Machine-learning estimates for known or invented materials (not calculations):

Y₆Si₈Pt₇Rh₇ (P4₂/n) by ML-r2SCAN meta-GGA → elastic constant (C66) 80.5 GPa
TiWPdAu (P4mm) by ML-r2SCAN meta-GGA → elastic constant (C66) 115.4 GPa
Ni4Nb (P-1) by ML-r2SCAN meta-GGA → elastic constant (C66) 85.8 GPa
CdFeO₂ (Cm) by ML-r2SCAN meta-GGA → elastic constant (C66) 21.3 GPa